formula, symmetry, theory, remark, result
Pb3Ta4O13, R3m, ML-r²SCAN, -, static εr 108
I-42m Cu2ZnSiTe4(110) on I-42m Cu2HgSiTe4(001), -, ML-r²SCAN+rVV10, this method failed a lab check, separation work 0.55 J/m2